Estimated by a model fitted to DFT

ML-estimated r2SCAN+rVV10 predicts that Fm-3m TiN (100) with a P4/mmm MnAl (001) overlayer has a work of separation per unit area of 2.17 J m⁻². ML-estimated r2SCAN+rVV10 gives Pn-3m SiC2N4 (111) with a Pm-3m SmRh (111) overlayer (remark: this method failed a lab check: work of separation) a work of separation per unit area of 1.9 J m⁻². ML-estimated r2SCAN+rVV10 gives Fm-3m Cs2ZrCl6 (100) with a Fm-3m HfN (100) overlayer (remark: this method failed a lab check: work of separation) a work of separation per unit area of 0.34 J m⁻². ML-estimated r2SCAN+rVV10 predicts that C2/c Li3TaO4 (001) with an I4/mmm Nd2O2Te (103) overlayer has a work of separation per unit area of 1.07 J m⁻². ML-estimated r2SCAN+rVV10 gives P6_3/mmc Os (10-11) with a P2_1/m TaSe3 (001) overlayer a work of separation per unit area of 2.43 J m⁻². ML-estimated r2SCAN+rVV10 gives Pm-3m YAg (111) with a Pm-3m Ni3Ge (111) overlayer a work of separation per unit area of 3 J m⁻². ML-estimated r2SCAN+rVV10 gives P-6m2 MoC (10-10) with a Pm-3m HoMg (100) overlayer a work of separation per unit area of 3.92 J m⁻². ML-estimated r2SCAN+rVV10 predicts that Fm-3m LaTe (100) with an I4/mcm Ta2B (101) overlayer has a work of separation per unit area of 2.07 J m⁻². ML-estimated r2SCAN+rVV10 gives R-3m HgIn(01-12) on P-31m CdAs2O6(10-10) (remark: this method failed a lab check: work of separation) a work of separation per unit area of 1.42 J m⁻². ML-estimated r2SCAN+rVV10 predicts that Im-3m Ir3Ge7(100) on Fm-3m ThSe(100) has a work of separation per unit area of 1.9 J m⁻². ML-estimated r2SCAN+rVV10 gives Mg(0001) on MoB2(01−12) (rhombohedral MoB2 structure) (remark: this method has passed no lab check, and failed one on pairs that react) an interface separation energy of 2.6 J m⁻². ML-estimated r2SCAN+rVV10 predicts that I-42d CdSiAs2 (101) with a P2_1/m ZrTe3 (001) overlayer (remark: this method failed a lab check: work of separation) has a work of separation per unit area of 0.3 J m⁻². ML-estimated r2SCAN+rVV10 gives P6_3mc BeO (10-10) with a P-31m Ta2N (11-2-1) overlayer (remark: this method failed a lab check: work of separation) a work of separation per unit area of 1.61 J m⁻². ML-estimated r2SCAN+rVV10 predicts that a Cu (001)/Co-terminated FeSi-type CoSi (111) stack (remark: this method has passed no lab check, and failed one on pairs that react) has an interface separation energy of 3.03 J m⁻². ML-estimated r2SCAN+rVV10 predicts that Pm-3m PdCu3 (100) with a Pm-3m TmMg (100) overlayer has a work of separation per unit area of 3.63 J m⁻². ML-estimated r2SCAN+rVV10 gives P4_2/mnm RuO2 (101) with a Pmmn Cu3Sn (001) overlayer a work of separation per unit area of 1.42 J m⁻². ML-estimated r2SCAN+rVV10 predicts that Fm-3m SrSe (100) with a Fd-3m LiZn (100) overlayer (remark: this method failed a lab check: work of separation) has a work of separation per unit area of 0.73 J m⁻². ML-estimated r2SCAN+rVV10 predicts that Pm-3m VIr3 (100) with a P6_3/mmc Tc (10-10) overlayer has a work of separation per unit area of 6.14 J m⁻². ML-estimated r2SCAN+rVV10 predicts that P4/mmm NbIr (101) with a C2/m Ti8Se3 (001) overlayer has a work of separation per unit area of 3.6 J m⁻². ML-estimated r2SCAN+rVV10 gives an Ag (111)/Al2O3 (11−20) (corundum type) stack (remark: this method failed a lab check: a work of adhesion's change between two substrates) an interface separation energy of 0.74 J m⁻². ML-estimated r2SCAN+rVV10 gives Pm-3m K3OI(110) on P21/c Ba2TiO4(10-1) a work of separation per unit area of 0.59 J m⁻². ML-estimated r2SCAN+rVV10 predicts that P-6m2 MoP (10-11) with a P4/mmm CuAu (101) overlayer has a work of separation per unit area of 2.84 J m⁻². ML-estimated r2SCAN+rVV10 predicts that R-3m CaCN2(01-12) on Pna21 MgGeN2(010) has a work of separation per unit area of 0.93 J m⁻². ML-estimated r2SCAN+rVV10 predicts that R-3 La4Ti3O12 (0001) with a P6_3/mmc WSe2 (0001) overlayer has a work of separation per unit area of 0.49 J m⁻².